Machine-learning estimates, not calculations

## 4H-SiC (No. 186), Sc–Cr complex (Sc$_{\mathrm{Si}}$–Cr$_{\mathrm{C}}$)
ML-estimated HSE06 hybrid DFT results
binding energy E$_{b}$ (Cr$_{\mathrm{C}}^{+}$ + Sc$_{\mathrm{Si}}^{-}$ ⇌ (Cr$_{\mathrm{C}}$–Sc$_{\mathrm{Si}}$)$^{0}$, energy released on pairing): 0.99 eV